Estimated by a model fitted to DFT

Calculations on P63/mmc AuSn(10-10) on I-42d AgGaSe2(110) with ML-estimated r2SCAN+rVV10 (remark: this method failed a lab check: work of separation) yield a work of separation of 0.89 J/m².
Calculations on a film of TiGe2(010) [Fddd] on CaCd2P2(0001) [P-3m1] with ML-estimated r2SCAN+rVV10 (remark: this method failed a lab check: work of separation) yield a work of separation of 0.93 J/m².
With ML-estimated r2SCAN+rVV10, we obtain for a film of Pt(111) [Fm-3m] on NdSb(100) [Fm-3m] a work of separation of 2.84 J/m².
Calculations on Sr(001) bonded to Si-ended 312 MAX-type Ti3SiC2(0001) with ML-estimated r2SCAN+rVV10 (remark: this method has passed no lab check, and failed one on pairs that react) yield a work of separation of 2.18 J/m².
With ML-estimated r2SCAN+rVV10, we obtain for a film of TbZn(110) [Pm-3m] on AgTcO4(112) [I41/a] (remark: this method failed a lab check: work of separation) a work of separation of 3.41 J/m².
Calculations on a film of V2AlC(0001) [P63/mmc] on NdZn(111) [Pm-3m] with ML-estimated r2SCAN+rVV10 yield a work of separation of 3.41 J/m².
Calculations on a film of Cu(100) [Fm-3m] on Ta5Si3(211) [I4/mcm] with ML-estimated r2SCAN+rVV10 yield a work of separation of 3.64 J/m².
With ML-estimated r2SCAN+rVV10, we obtain for a film of AuSn4(001) [Ccce] on V2C(010) [Pbcn] a work of separation of 2.71 J/m².
With ML-estimated r2SCAN+rVV10, we obtain for a film of ZrRu(110) [Pm-3m] on BaO(100) [Fm-3m] (remark: this method failed a lab check: work of separation) a work of separation of 1.27 J/m².
Calculations on Nb(110) on YOF(0001) (rhombohedral oxyfluoride structure) with ML-estimated r2SCAN+rVV10 (remark: this method failed a lab check: a work of adhesion's change between two substrates) yield a work of separation of 0.65 J/m².
With ML-estimated r2SCAN+rVV10, we obtain for a film of AgScO2(0001) [R-3m] on CaF2(111) [Fm-3m] a work of separation of 0.42 J/m².
With ML-estimated r2SCAN+rVV10, we obtain for a film of Pt(100) [Fm-3m] on TiO(201) [C2/m] a work of separation of 4.52 J/m².
Calculations on a film of BaTiF6(01-12) [R-3m] on Mg2GeO4(110) [Fd-3m] with ML-estimated r2SCAN+rVV10 yield a work of separation of 1.17 J/m².
Calculations on a film of HfB2(0001) [P6/mmm] on HoS(100) [Fm-3m] with ML-estimated r2SCAN+rVV10 yield a work of separation of 2.36 J/m².
Calculations on a film of V2GaC(0001) [P63/mmc] on PbSb2O6(11-20) [P-31m] with ML-estimated r2SCAN+rVV10 (remark: this method failed a lab check: work of separation) yield a work of separation of 4.4 J/m².
Calculations on a film of Pt2B(0001) [P63/mmc] on GeTe(11-20) [R3m] with ML-estimated r2SCAN+rVV10 (remark: this method failed a lab check: work of separation) yield a work of separation of 1.76 J/m².
Calculations on a film of VNi3(001) [I4/mmm] on Bi2Ir2O7(100) [Fd-3m] with ML-estimated r2SCAN+rVV10 yield a work of separation of 3.64 J/m².
Calculations on a film of Mo2C(101) [Pbcn] on SrGa2Te4(110) [Cccm] with ML-estimated r2SCAN+rVV10 (remark: this method failed a lab check: work of separation) yield a work of separation of 2.54 J/m².
Calculations on a film of VH2(110) [Fm-3m] on VB(010) [Cmcm] with ML-estimated r2SCAN+rVV10 yield a work of separation of 5.16 J/m².
With ML-estimated r2SCAN+rVV10, we obtain for Pnma PtSi(100) on Fm-3m PaAs(100) a work of separation of 2.25 J/m².
Calculations on a film of Pt(111) [Fm-3m] on PtS(001) [P42/mmc] with ML-estimated r2SCAN+rVV10 (remark: this method failed a lab check: work of separation) yield a work of separation of 1.8 J/m².
With ML-estimated r2SCAN+rVV10, we obtain for a film of AgInSe2(103) [I-42d] on AlNbO4(001) [C2/m] a work of separation of 0.26 J/m².
With ML-estimated r2SCAN+rVV10, we obtain for a film of TiW(100) [Fd-3m] [bcc (100)] on TaN(10-10) [P-6m2] a work of separation of 3.57 J/m².
Calculations on Zr(0001) bonded to MnP-type NiGe(210) with ML-estimated r2SCAN+rVV10 (remark: this method has passed no lab check, and failed one on pairs that react) yield a work of separation of 3.43 J/m².
Calculations on a film of LaCd(110) [Pm-3m] on WC(10-10) [P-6m2] with ML-estimated r2SCAN+rVV10 yield a work of separation of 3.18 J/m².
With ML-estimated r2SCAN+rVV10, we obtain for a film of Pd3Sn(111) [Pm-3m] on Pd3Te2(021) [Cmcm] a work of separation of 2.12 J/m².
Calculations on Cmcm ZrSi2(021) on P4/mmm MnPt(110) with ML-estimated r2SCAN+rVV10 yield a work of separation of 3.38 J/m².
Calculations on a film of ZrS(001) [P4/nmm] on Re(0001) [P63/mmc] with ML-estimated r2SCAN+rVV10 yield a work of separation of 2.23 J/m².
Calculations on a film of SnF3(100) [Fm-3m] on RbO(001) [Immm] with ML-estimated r2SCAN+rVV10 yield a work of separation of 0.27 J/m².
Calculations on a film of Tb(10-11) [P63/mmc] on YH2(110) [Fm-3m] with ML-estimated r2SCAN+rVV10 yield a work of separation of 1.84 J/m².
With ML-estimated r2SCAN+rVV10, we obtain for Cmcm ZrSi(010) on Cmcm SrSn(001) a work of separation of 1.25 J/m².
Calculations on a film of Cu(100) [Fm-3m] on C(100) [Fd-3m] with ML-estimated r2SCAN+rVV10 (remark: this method failed a lab check: work of separation) yield a work of separation of 3.36 J/m².